Estimates, from a fitted model

compound | ML-estimated longitudinal sound velocity [m/s]
Ca2.98Mg0.02Fe1.92Al0.08Ge3O12: 7285
Bi4Ni2Zn: 2938
ZrTiFe: 5053
VGeS: 5960
KSbTe2: 2876
Zr3GeCN (P63/mmc): 6884
Ti3AlNO: 8460
Ge0.75C0.25O2: 4788
Zn0.06Ag0.94: 3675
Na2Cd3SiP4: 4479
Na0.36Li0.64InTe2 (I-42d): 2805
Mg2Si0.1225Ge0.3675Sn0.5Bi0.01: 5455
Cd2.99Mg0.01Fe1.92Al0.08Si3O12: 6856
SrCo0.09Ni1.91Sb2: 3839
MgGa2Ge2: 4333
KZn2Au3O7: 3860
TmBa3FeTe3O15: 5052
YHg2Rh: 3432
Mg3Ga2Ge3O12: 7178
Sb0.882Sn0.018Zr1.12Ir0.98 (F-43m): 4716
RbI0.25Br0.75: 2490
NaHoSn: 3765
Ni9Pt: 5487
Au0.0425Ag0.0075As1.9Te2.9 (C2/m): 2920